## AgTl2NbS4 (#121)
ML-r2SCAN+rVV10 results
hole mass: 0.9 m_e

## amorphous Sb32Te68
ML-r2SCAN+rVV10 results
remark: a learned potential made the glass
formation energy: 0.0 eV/atom

## TlLaCl4 (#15)
ML-r2SCAN+rVV10 results
formation energy: -2.3 eV/atom

## Ag2HgGeTe2S2 (#5), Sb at the Ge position
an ML model of the study of a defect (r2SCAN+rVV10, against HSE06's band edges) results
remark: further charges may be stable
defect's formation energy in mid-gap, under the growth that favours it: 0.7 eV

## SnSbTe2 (#123), (001) surface plane
ML-r2SCAN+rVV10 results
work function: 4.3 eV

## P4/nmm Ta2Se(001) on Pna21 MgSiN2(120), fit 2
ML-r2SCAN+rVV10 results
remark: this method failed a lab check
work of separation: 0.5 J/m²

## ScPdSb (#216)
ML-r2SCAN meta-GGA results
electronic permittivity: 16

## Sr2Y2O5 (C2/m)
ML-r2SCAN+U results
bulk modulus: 113 GPa

## CuPtSi (#62)
ML-r2SCAN meta-GGA results
estimated band gap: 0.0 eV

## TlPdAsS4 (#140)
ML-r2SCAN meta-GGA results
shear modulus: 10 GPa

## Tb2Ge2O7 (Fd-3m), (100) surface
ML-r2SCAN meta-GGA results
surface energy: 1.9 J/m2

## Nb (Im-3m), dilute In solute
ML-r2SCAN meta-GGA results
heat of solution from its element: -0.3 eV

## Ca2AlGe2 (#127)
ML-DFT (PBEsol) results
formation energy: -0.6 eV/atom

## MgGaSnPtRh4 (#76)
ML-r2SCAN meta-GGA results
resistivity at 300 K: 12 μΩ cm

## Na3Ni2OsO6 (#12)
ML-r2SCAN+U results
hole mass: 5 m_e

## Ni(001) on TeO2(101) (paratellurite structure)
ML-r2SCAN+rVV10 results
remark: this method failed a lab check
work of separation: 1.5 J/m²

## K/c-BN (001)
ML-r2SCAN meta-GGA results
interface energy: 4.2 J/m²

## CsErCdTe3 (#63), interstitial Ag atom, at the chemical potential limit most favorable to the defect
ML-r2SCAN+rVV10 with HSE06 band edges results
remark: further charges may be stable
formation energy with Fermi level in mid gap: 1.1 eV

## C10H16Br2N2O2S (#2), (001) surface plane
ML-r2SCAN+rVV10 results
ionization potential: 5.6 eV

## Fe2WO5 (#141), (001) surface plane
ML-r2SCAN meta-GGA results
ionization potential: 4.2 eV

## NaCaSb (P4/nmm), Sb on Na's site
ML-r2SCAN with HSE06 band edges results
remark: further charges may be stable
transition level above valence band (+1/0): 0.7 eV

## interface of Sr0.5Pb0.5TiO3 with NaSbO3 on a (001) SrSnO3 substrate
an ML model of a dielectric-dependent hybrid + SOC results
remark: this method failed a lab check
hole barrier from the first layer into the second: 1.5 eV

## La4GeBi2 (#122), (110) surface plane
ML-RPBE results
adsorption energy of C by RPBE: 1.9 eV

## strontium fluorapatite (Sr5(PO4)3F), neutral P vacancy defect, under phosphorus-rich conditions
ML-r2SCAN meta-GGA results
formation energy: 13.3 eV